crystal  theory  remark  electron barrier [eV]
monolayer α-In2Se3 (tetrahedral In down) on NbC(100)  ML-r2SCAN+rVV10 with HSE06 band edges  this method failed a lab check  0.00
MoSi2 (110)/1L-ZrNCl junction  ML-r2SCAN+rVV10 with HSE06 band edges  this method failed a lab check  0.11
CuZn (110)/1L-PtSe2 junction  ML-r2SCAN+rVV10 with HSE06 band edges  this method failed a lab check  0.89
Rh (110)/1L-MoSSe (S side down) junction  ML-r2SCAN+rVV10 with HSE06 band edges  this method failed a lab check  0.71
Rh (110)/1L-MoSSe (Se side down) junction  ML-r2SCAN+rVV10 with HSE06 band edges  this method failed a lab check  1.00
Al (111)/1L-BiOBr junction  ML-r2SCAN+rVV10 with HSE06 band edges  this method failed a lab check  -0.36
Ta2Se/1L-MoTe2 junction  ML-r2SCAN+rVV10 with HSE06 band edges  this method failed a lab check  0.30
Pb (100)/1L-GeS junction  ML-r2SCAN+rVV10 with HSE06 band edges  this method failed a lab check  0.88
In (101)/1L-PtTe2 junction  ML-r2SCAN+rVV10 with HSE06 band edges  this method failed a lab check  0.60
NiSi2 (110)/1L-WSSe (Se side down) junction  ML-r2SCAN+rVV10 with HSE06 band edges  this method failed a lab check  1.45
Co (0001)/1L-HfSe2 junction  ML-r2SCAN+rVV10 with HSE06 band edges  this method failed a lab check  0.20
Ga (010)/1L-SnSe junction  ML-r2SCAN+rVV10 with HSE06 band edges  this method failed a lab check  0.71